formula; space group; functional; remark; result
Cu3WSe4; P-43m; ML-HSE06; -; predicted band gap 0.00 eV
(110)-oriented Pd2MnIn surface; I4/mmm; ML-r2SCAN; -; adsorption energy of H by r2SCAN -0.35 eV
amorphous Ga16Te63S21; -; ML-r2SCAN+rVV10; a learned potential made the glass; density 5.07 g/cm³
glassy Zr17.6La11.6Ti3.2Si2.8O64.7; -; ML-r2SCAN with HSE06's shift; "a learned potential made the glass; this method failed a lab check"; predicted Tauc gap 4.77 eV
(20-3)-oriented V3MoS8 surface; Cm; ML-r2SCAN+rVV10; -; surface energy 0.40 J/m2
CaZr0.75Sn0.25O3/AgTaO3 on K0.5Ag0.5TaO3(001); -; an ML model of a dielectric-dependent hybrid + SOC; this method failed a lab check; hole barrier from the first layer into the second -1.11 eV
Cd3Al3SbSi2O14; P321; ML-r2SCAN; -; static dielectric constant 10.4
NaTaTl2O4; P-3m1; ML-HSE06; -; predicted band gap 1.99 eV